Learned estimates of DFT results:

La₂Ti₄O₁₁ (101̄0) surface (P31c), from the bulk band edges / ML-HSE / VBM depth below vacuum 7.43 eV
a-Ge–As–Se (25 at.% Ge, 15 at.% As and 60 at.% Se) / ML-r²SCAN (remark: a learned potential made the glass) / low-frequency dielectric constant 9.6